Properties predicted by machine learning for real and hypothetical materials (not first-principles results)

[ML-HSE06] WSeS [No. 160], S on the W site (remark: further charges may be stable): transition level above valence band (+1/0) = 0.06 eV
[ML-r²SCAN with HSE06 band edges] Cu2CdGeSe4 [I-42m], Mg on Ge's site (remark: further charges may be stable): transition level above valence band (+1/0) = 0.07 eV
[ML-r²SCAN with HSE06 band edges] TlVO(SO4)2 [P212121], Si on V's site (remark: further charges may be stable): transition level above valence band (+1/0) = 0.94 eV
[ML-HSE06] CaSnAs2 [No. 122], Ge on the Sn site (remark: further charges may be stable): transition level above valence band (+1/0) = 0.01 eV
[ML-r²SCAN+rVV10 with HSE06 band edges] MgCd3BiSbTe7 [No. 4], interstitial Te (remark: further charges may be stable): transition level above valence band (+1/0) = 0.32 eV
[ML-r²SCAN with HSE06 band edges] KNa2P3O9 [No. 2], N on the O site (remark: further charges may be stable): transition level above valence band (+1/0) = 0.33 eV
[ML-HSE06] BeCdTeS [No. 160], Al on the Be site (remark: further charges may be stable): transition level above valence band (+1/0) = 1.73 eV
[ML-HSE06] MnGa2Se4 [No. 111], F on the Mn site (remark: further charges may be stable): transition level above valence band (+1/0) = 0.41 eV